| compound | symmetry | case | theory | remark | result |
|---|---|---|---|---|---|
| cubic Y4MgSi12 | #229 | - | ML-r2SCAN+rVV10, quasi-harmonic to first order | - | mean linear thermal expansion coefficient at 300 K from r2SCAN 13.5 ppm/K |
| rhombohedral GaSeI | #160 | - | ML-HSE06 | - | optical permittivity ε_opt 5.74 |
| Na7Ca2Pd | Cmcm | (112) surface | ML-r2SCAN | - | γ_surf 0.31 J m-2 |
| orthorhombic CuGa(101) surface | #62 | - | ML-RPBE | - | WF 4.23 eV |
| Be7NbNi15Ag14 | I-4m2 | - | ML-r2SCAN | - | formation energy per atom -0.02 eV per atom |
| orthorhombic PH2AuSe4 | #67 | - | ML-r2SCAN | - | electron band mass 0.49 m₀ |
| SrZr5Sc2N6 | C2 | neutral Sr vacancy, Sr-rich | ML-r2SCAN | - | energy of formation 1.68 eV |
| amorphous GeTaTiOxNy (Ge:Ta:Ti = 78:13:9, O:N = 92:8) | - | - | an ML model of a learned potential | - | mass density 3.96 g/cc |
| Pt3In on Si(111) | - | - | ML-r2SCAN | - | interfacial energy σ -1.21 J m-2 |
| BaZnO2(0001) (P3_121)/Si(100) (Fd-3m) | - | - | ML-r2SCAN+rVV10 with HSE06 band edges | - | valence band lineup (BaZnO2 measured from Si) -2.45 eV |
| tetragonal Fe5Ni2P3O17 | #109 | - | ML-HSE06 | - | optical permittivity ε_opt 3.96 |
| triclinic Fe(HgO3)(SO4) | #2 | - | ML-HSE06 | - | predicted bandgap 2.25 eV |
| fcc Sn | - | isolated Ga solute atom | ML-r2SCAN | - | solution energy relative to the elemental solute 0.36 eV |
| cubic TmY3Se3S3 | #199 | - | ML-r2SCAN | 4f levels left out | predicted bandgap 2.42 eV |
| Sb2S3(100) (Pnma) covered by B13C2(0001) (R-3m) | - | - | ML-r2SCAN+rVV10 | this method failed a lab check | work of separation W_sep 2.04 J m-2 |
| Cs3Na3Ag6Au2S7 | R3m | - | ML-GW (G₀W₀@r2SCAN) | - | predicted bandgap 3.13 eV |